Surrogate-model predictions

According to ML-estimated HSE06, C on the Ga sublattice as a nearest neighbour of an interstitial K atom in beta-Ga2O3 (remark: shallow levels aren't counted) has a transition level above valence band (+2/0) of 3.9 eV.